# Predictions of a model fitted to DFT for real and hypothetical materials (not calculations)

Calculations on Sb1 Sc5 Se4 (No. 71) with ML-DFT-PBEsol yield a ΔHf of -1.53 eV per atom.
Calculations on SrBiRhO6 (P-31c) with ML-DFT (r2SCAN) yield a plasma frequency of 0.80 eV.